Surrogate-model predictions

{"compound": "HfO2", "space_group": "Pca21", "system": "I occupying one O site adjacent to a single Mn interstitial", "method": "ML-HSE06", "remark": "shallow levels aren't counted", "transition level above valence band (+4/+3) [eV]": 2}
{"compound": "α-Al2O3", "system": "complex of silicon at an aluminum site and interstitial copper", "method": "ML-predicted HSE06", "remark": "shallow levels aren't counted", "+4/+3 level, VBM-referenced [eV]": 0.43}
{"compound": "anatase TiO2", "system": "Y at a site normally held by Ti next to W on the Ti sublattice", "method": "estimated HSE06", "remark": "shallow levels aren't counted", "(+1/0) level measured from the valence band maximum [eV]": 3.29}
{"compound": "InGaZnO4", "space_group": "P2/m", "system": "first-neighbour pair formed by a single Sc atom replacing Zn and an extra O atom between lattice sites, an ordered alloy", "method": "ML-estimated HSE06", "remark": "shallow levels aren't counted", "energy of the +1/-1 transition above the valence band top [eV]": 2.14}
{"compound": "fluorite CaF2", "system": "Li_Ca substitution next to an oxygen atom at an interstitial site", "method": "ML-estimated HSE06", "remark": "shallow levels aren't counted", "location of ε(0/-1) above the valence band edge [eV]": 2.16}
{"compound": "hafnon, HfSiO4", "system": "Fe on Si's site next to Ti on Hf's site", "method": "estimated HSE06", "remark": "shallow levels aren't counted", "ε(-3/-4) above the valence band maximum [eV]": 7.15}
{"compound": "3C-SiC", "system": "first-neighbour pair formed by the Sc_C substitutional defect and Ta at a site normally held by Si", "method": "estimated HSE06", "remark": "shallow levels aren't counted", "+1/0 ionization level above the VBM [eV]": 1.19}
{"compound": "quartz-type GeO2", "system": "B on Ge's site next to Lu on Ge's site", "method": "ML-estimated HSE06", "remark": "shallow levels aren't counted", "0/-1 level, VBM-referenced [eV]": 1.98}
{"compound": "In0.5Ga0.5As, with In and Ga in alternate (001) planes (the real alloy is mostly random)", "system": "1NN complex of the Mo-on-Ga substitution with Te substituting for As", "method": "surrogate HSE06", "remark": "shallow levels aren't counted", "location of ε(+2/+1) above the valence band edge [eV]": 0.13}
{"compound": "Hf0.5Zr0.5O2 in hafnia's polar orthorhombic form, with Hf and Zr in alternate (001) planes", "system": "vacant zirconium site beside tantalum at a zirconium site", "method": "surrogate HSE06", "remark": "shallow levels aren't counted", "ε(0/-1) above the valence band maximum [eV]": 1.71}
{"compound": "β-Ga2O3", "space_group": "C2/m", "system": "Sr_Ga-Zr_Ga complex", "method": "ML-predicted HSE06", "remark": "shallow levels aren't counted", "energy of the +1/0 transition above the valence band top [eV]": 0.6}
{"compound": "alpha-quartz SiO2", "space_group": "P3221", "system": "Br_O-N_O pair", "method": "estimated HSE06", "remark": "shallow levels aren't counted", "thermodynamic charge transition level (+2/+1) from the valence band [eV]": 0.55}
{"compound": "diamond-cubic Ge", "space_group": "Fd-3m", "system": "extra, interstitial lithium atom paired with interstitial lithium", "method": "ML-HSE06", "remark": "shallow levels aren't counted", "+2/0 thermodynamic level (from VBM) [eV]": 0.63}
{"compound": "cubic BN", "system": "Si on the B site paired with an extra, interstitial Ni atom", "method": "estimated HSE06", "remark": "shallow levels aren't counted", "transition level for +1/0 relative to the VBM [eV]": 4.13}
{"compound": "diamond cubic Si", "system": "nearest-neighbour configuration of an interstitial Fe atom and a single Sn atom replacing Si", "method": "surrogate HSE06", "remark": "shallow levels aren't counted", "transition level above valence band (+1/0) [eV]": 0.79}
{"compound": "sinoite (Si2N2O)", "system": "one Li atom in place of a host Si atom next to a single Mg atom replacing Si", "method": "ML-predicted HSE06", "remark": "shallow levels aren't counted", "transition level above valence band (-2/-3) [eV]": 3.23}